According to ML-r2SCAN+rVV10 with HSE06 band edges, a missing S atom (VS) in monoclinic Ba2 P2 S6 in P2<sub>1</sub>/c, No. 14 (remark: further charges may be stable) has a transition level above valence band (+1/0) of 0.71 eV.

According to ML-DD-RSH-CAM, P on Al's site in BaAlSn2B7P10 in P2/m (remark: further charges may be stable) has a transition level above valence band (+1/0) of 0.60 eV.

According to ML-r2SCAN with HSE06 band edges, a Ba interstitial (Ba<sub>i</sub>) in orthorhombic Ba1 Ca3 Ge2 in Pmc2<sub>1</sub>, No. 26 (remark: further charges may be stable) has a transition level above valence band (+1/0) of 0.71 eV.

According to ML-r2SCAN+rVV10 with HSE06 band edges, Sb on the Se site (SbSe) in monoclinic Ag2 Al1 B1 Cd2 Se6 in Cm, No. 8 (remark: further charges may be stable) has a transition level above valence band (+1/0) of 0.28 eV.

At the ML-r2SCAN with HSE06 band edges level, Si on the Ga site (SiGa) in monoclinic B1 Ga7 N8 in Cm, No. 8 (remark: further charges may be stable) shows a transition level above valence band (+1/0) of 3.40 eV.

According to ML-DD-RSH-CAM, Sb on the Sn site (SbSn) in orthorhombic Mg1 O5 Sn2 in Cmcm, No. 63 (remark: further charges may be stable) has a transition level above valence band (+1/0) of 5.24 eV.

According to ML-r2SCAN with HSE06 band edges, interstitial O in Zn2SiO4 in P4122 (remark: further charges may be stable) has a transition level above valence band (+1/0) of 1.09 eV.

At the ML-r2SCAN with HSE06 band edges level, Mo on the vanadium site (Mo<sub>V</sub>) in monoclinic K3 O3 S1 V1 in P2<sub>1</sub>/m, No. 11 (remark: further charges may be stable) shows a transition level above valence band (+1/0) of 3.01 eV.

According to ML-DD-RSH-CAM, Se on the P site (SeP) in monoclinic Au3 P7 Sn1 in P2<sub>1</sub>/m, No. 11 (remark: further charges may be stable) has a transition level above valence band (+1/0) of 0.41 eV.

According to ML-HSE06 hybrid DFT, W on the Nb site (WNb) in orthorhombic Ag1 Nb1 Rb2 S4 in Fddd, No. 70 (remark: further charges may be stable) has a transition level above valence band (+1/0) of 1.79 eV.

According to ML-HSE06 hybrid DFT, a missing H atom (VH) in orthorhombic H6 Na2 Ni1 Zn2 in Pnma, No. 62 (remark: further charges may be stable) has a transition level above valence band (+1/0) of 0.95 eV.

According to ML-DD-RSH-CAM, Mg on the Ga site (MgGa) in monoclinic Ga1 In7 O12 in C2/c, No. 15 (remark: further charges may be stable) has a transition level above valence band (+1/0) of 1.03 eV.

According to ML-r2SCAN with HSE06 band edges, Co on the Zn site (CoZn) in tetragonal O6 Ta2 Zn1 in P4<sub>2</sub>/mnm, No. 136 (remark: further charges may be stable) has a transition level above valence band (+1/0) of 1.51 eV.

According to ML-HSE06 hybrid DFT, a H interstitial defect (H<sub>i</sub>) in monoclinic Ge1 Te4 Th2 in P2<sub>1</sub>/c, No. 14 (remark: further charges may be stable) has a transition level above valence band (+1/0) of 0.31 eV.

At the ML-DD-RSH-CAM level, a Se antisite on the Mo site (SeMo) in hexagonal Mo1 S1 Se1 in P-6m2, No. 187 (remark: further charges may be stable) shows a transition level above valence band (+1/0) of 0.19 eV.

According to ML-HSE06 hybrid DFT, a vanadium antisite on the Cu site in cubic Cu3 Te4 V1 in P-43m, No. 215 (remark: further charges may be stable) has a transition level above valence band (+1/0) of 0.38 eV.